Approximate values: calculated results with some random noise added.

Note that the approximate r²SCAN ε(+2/+1) − E$_v$ for the Au$_{Si}$–Sn$_{Si}$ complex in silicon (remark: at or just beyond a band edge in HSE06) is 0.02 eV.
For the 2D heterostructure Bi$_2$Te$_3$/Sb$_2$Te$_3$, approximate r2SCAN+rVV10 with HSE06 band edges gives the conduction band offset (Bi$_2$Te$_3$ relative to Sb$_2$Te$_3$) as about 0.04 eV.
The approximate r2SCAN+rVV10 with HSE06 band edges conduction band offset (PdS$_2$ relative to CdI$_2$) for the 2D heterostructure PdS$_2$/CdI$_2$ is -0.7 eV.
Estimated unrelaxed work of separation W$_{sep}$ for the Zr(0001)–single-layer PtSe$_2$ interface (approximate r2SCAN+rVV10): 2.6 J m⁻².
The short answer is that the approximate r2SCAN+rVV10 with HSE06 band edges conduction band offset (PtSSe relative to In$_2$Se$_3$-oct) for the 2D heterostructure PtSSe/In2Se3-oct is 1.95 eV.
Next is the 2D heterostructure YOI/GaSe, where approximate r2SCAN+rVV10 with HSE06 band edges puts the conduction band offset (YOI relative to GaSe) at about 1.1 eV.
Turning to the 2D heterostructure MoSi$_2$N$_4$/BiClTe, the approximate r2SCAN+rVV10 with HSE06 band edges conduction band offset (MoSi$_2$N$_4$ relative to BiClTe) amounts to 0.6 eV.
